Machine-learning estimates, not calculations

ML-r2SCAN gives Co diffusing interstitially in tetragonal SnO (P4/nmm, no. 129) (neutral charge state) a migration barrier of 0.55 eV.
ML-estimated r2SCAN gives As diffusing interstitially in θ-Al2O3 (C2/m, no. 12) (5+ charge state) a migration barrier of 2.42 eV.
surrogate r2SCAN gives Nb migration by the interstitial mechanism in Ga2O3 (C2/m) (β-phase, charge +3) a migration barrier of 1.22 eV.
estimated HSE06 gives Mo diffusing interstitially in rhombohedral LaAlO3 (R-3c, no. 167) (2+ charge state) a migration barrier of 1.66 eV.